Machine-learning estimates for materials that may not exist (not simulated directly):

[ML-r²SCAN] BaSc2Ti3O10 (space group P21/m): static dielectric constant ε_0 = 28.4
[ML-r²SCAN] Hf6SnO13 (space group P-1), neutral oxygen vacancy, O-rich: formation enthalpy = 5.80 eV
[ML-r2SCAN with HSE06 band edges] Cu2MgSiTeSe3 (space group Cm), aluminum on the magnesium site, in the growth that favours it most (remark: further charges may be stable): energy of defect formation with the Fermi level at the gap centre = 0.89 eV
[ML-r²SCAN] RaSr5BiAs3O12 (space group P21/c): static dielectric constant ε_0 = 15.6
[ML-r2SCANh] Mn2Ge4Mo2WO12 (space group P-3m1): heat of formation = -1.77 eV atom⁻¹
[ML-r²SCAN] BiAl2OF7 (space group Imm2), (100) facet: E_surf = 0.69 J/m²
[ML-r2SCAN+rVV10] Sn3O4F4 (space group P-4m2): bulk elastic modulus = 86 GPa
[ML-HSEsol] InPb11Sn4Ba16 (space group P1): estimated E_gap = 0.21 eV
[ML-r2SCAN+rVV10] Sb (antimony) (space group R-3m), isolated Ru solute atom: dissolution energy from the elemental solute = 1.32 eV
[ML-r²SCAN] NaZr3N3H (space group C2/m), (11-1) facet: work function Φ = 2.42 eV
[ML-r²SCAN] Hf3Ta gate on amorphous Al2O3, with 2 interfacial O atoms per nm² (remark: a learned potential made the glass): work of separation W_sep without relaxation = 3.47 J/m²
[ML-r2SCAN+rVV10] CaLaNbOx glass (Ca:La:Nb = 46:39:15) (remark: a learned potential made the glass): formation energy = -3.34 eV atom⁻¹
[an ML model of a dielectric-dependent hybrid + spin-orbit coupling] β-Al0.25In0.25Ga1.5O3/β-Al1.5Ga0.5O3 on β-Al1.25In0.25Ga0.5O3(010) (remark: this method failed a lab check): ΔE_v (β-Al0.25In0.25Ga1.5O3 relative to β-Al1.5Ga0.5O3) = 0.18 eV
[ML-r2SCAN+rVV10] Mg2BeCd3I4Br8 (space group P-1), at 300 K: lattice contribution to thermal conductivity in the isotopically pure limit = 0.42 W/mK
[ML-HSE06 + spin-orbit coupling] Al0.5Ga0.5Sb/In0.3125Al0.6875As0.5625Sb0.4375 on Al0.375Ga0.625Sb(110) (remark: this method failed a lab check): ΔE_v (Al0.5Ga0.5Sb relative to In0.3125Al0.6875As0.5625Sb0.4375) = 0.32 eV
[ML-r²SCAN] La4I2O (space group I4/mmm), (112) facet: E_surf = 0.54 J/m²
[ML-r²SCAN] Y2Si2O7 (space group P21/m), (011) surface, from the bulk band edges: E_vac − E_VBM = 7.61 eV
[ML-BEEF-vdW, on RPBE's structures] InSr4Ni (space group F-43m), (111) facet: energy of adsorption E_ad of oxygen at the BEEF-vdW level = -2.39 eV
[ML-r2SCAN with HSE06 band edges] CsTaB2O6 (space group Pmn21), W on Ta's site, in the growth that favours it most (remark: further charges may be stable): energy of defect formation with the Fermi level at the gap centre = -0.40 eV
[ML-r²SCAN] Rh4Cs5 (space group I4/mmm), (109) surface: work function Φ = 1.82 eV
[ML-r2SCAN+rVV10] layered boron nitride-type BN(0001)–Na(110) interface (remark: this method failed a lab check): reversible work per unit area to separate the interface into two free surfaces = 0.20 J/m²
[ML-r2SCAN+rVV10] PtV4F12 (space group I-43m): electron effective mass m* = 9.4 m_e
[ML-r2SCAN with HSE06 band edges] TiPt3 on O-terminated diamond(001) (remark: this method failed a lab check): n-SBH = 3.24 eV
[ML-r²SCAN] LaSiZnOx glass (La:Si:Zn = 39:37:24) (remark: a learned potential made the glass): formation energy = -3.09 eV atom⁻¹